Approximate values from a learned model for possibly hypothetical materials (not simulated directly).

## Zn₅In₄SnSe₁₃ [I4̄]
ML-r2SCAN+rVV10 results
estimated band gap: 1.10 eV

## Pmmn CuTe(001) on R-3m YOF(0001)
ML-r2SCAN+rVV10 with HSE06 band edges results
remark: this method failed a lab check
electron barrier height: 4.03 eV

## LiCa₃RuO₆ [R3̄c]
ML-r2SCAN results
remark: without LO-TO splitting
highest Γ-point phonon frequency: 719 cm^-1

## Pbcn MgTe₂O₅(110) on a P4̄3m Cu₃VSe₄(110) substrate
ML-r2SCAN+rVV10 with HSE06 band edges results
ΔEv (MgTe₂O₅ relative to Cu₃VSe₄): -1.18 eV

## EuCo3Ge8Ir3Pd2 [P6/mmm]
ML-PBEsol results
room-temperature resistivity: 35.9 micro-ohm cm

## SiC [P6₃mc], Zn_C
ML-HSE06 results
remark: further charges may be stable
(0/1+) defect level above the top of the valence band: 1.42 eV

## Ba5In2Ga2Ge4Br2 [R-3m]
ML-r2SCAN+rVV10 results
bulk modulus B: 38.5 GPa

## MgFe2Re4 [R-3m]
ML-r2SCAN results
bulk modulus B: 228 GPa

## TiSnO₃ [R3m]
ML-HSE06 results
estimated band gap: 2.67 eV

## Ta(111)/MoS₂ monolayer contact
ML-r2SCAN+rVV10 with HSE06 band edges results
remark: this method failed a lab check
electron barrier height: 0.70 eV

## Sc₄In₂O₉ [P3̄c1], Ag_In, in the growth limit that most favours this defect
ML-r2SCAN with HSE06 band edges results
remark: further charges may be stable
formation energy for EF in the middle of the band gap: 1.10 eV

## CuInO₂ [P6₃/mmc], Hg_O
ML-r2SCAN with HSE06 band edges results
remark: further charges may be stable
(0/1+) defect level above the top of the valence band: 0.83 eV

## CuMnS₂ [Pnma]
ML-r2SCAN results
formation energy: -0.68 eV per atom

## NbMnRuMg [F4̄3m]
ML-r2SCAN results
plasma energy: 3.33 eV

## K₄PbNp₃O₁₂ [Im3̄m], (111) slab
ML-r2SCAN results
ionization potential (IP): 4.04 eV

## glassy Zn–Ge–W–O (26.5 at.% Zn, 7.6 at.% Ge, 6 at.% W and 59.8 at.% O)
ML-r2SCAN results
remark: a learned potential made the glass
static dielectric constant: 12.2

## Ta₂Se₉ [P1̄], Bi_Se
ML-DD-RSH-CAM results
remark: further charges may be stable
(1-/0) defect level above the top of the valence band: 0.78 eV

## R3̄m TlBiS₂(101̄4) on a Pbcm PbO(100) substrate
ML-r2SCAN+rVV10 with HSE06 band edges results
ΔEv (TlBiS₂ relative to PbO): 1.20 eV

## amorphous La87Hf13 oxide
ML-r2SCAN results
remark: a learned potential made the glass
static dielectric constant: 26.2

## Li3Al13O26H10 [R-3m]
ML-r2SCAN results
remark: without LO-TO splitting
highest Γ-point phonon frequency: 2770 cm^-1

## Bi(0001) on PtCoO₂(011̄2) (delafossite structure)
ML-r2SCAN+rVV10 results
remark: this method failed a lab check
interfacial work of separation: 0.93 J/m2

## P6₃cm GdInO₃(112̄0) on an I4̄2d CuGaS₂(101) substrate
ML-r2SCAN+rVV10 with HSE06 band edges results
remark: 4f levels left out
ΔEv (GdInO₃ relative to CuGaS₂): -1.98 eV

## In5Si6Ge3Sb5 [R3c]
ML-r2SCAN+rVV10 results
electron effective mass m*: 0.169 m_e

## MnRh₄B₂P [I4/mcm], Va_Mn⁰, Mn-rich
ML-r2SCAN results
energy of formation: 1.11 eV